Machine-learning estimates, not calculations

Compound, Theory, Remark, Work per unit area to separate the interface into two free surfaces [J m⁻²]
Nb (100) (Im-3m) deposited on InAs (100) (F-43m), ML-r2SCAN+rVV10, this method failed a lab check: work of separation, 3.07
ScPd3 (111) (Pm-3m) deposited on MgTiO3 (01-12) (R-3), ML-r2SCAN+rVV10, this method failed a lab check: work of separation, 1.76
Pnma SrCaSi(100) on P-3m1 Sm2O2S(0001), ML-r2SCAN+rVV10, -, 0.74
GaP (111)A (F-43m) deposited on SrCuAs (0001) (P6_3/mmc), ML-r2SCAN+rVV10, -, 0.87
Ba2ZrO4 (001) (I4/mmm) deposited on TlSe (211) (I4/mcm), ML-r2SCAN+rVV10, -, 0.48
FeNi (100) (P4/mmm) deposited on Nb5Si3 (100) (I4/mcm), ML-r2SCAN+rVV10, -, 4.24
AuSn4 (010) (Ccce) deposited on BaNb4O6 (001) (P4/mmm), ML-r2SCAN+rVV10, -, 0.78
Zr2InN (10-10) (P6_3/mmc) deposited on NiGe (001) (Pnma), ML-r2SCAN+rVV10, -, 1.86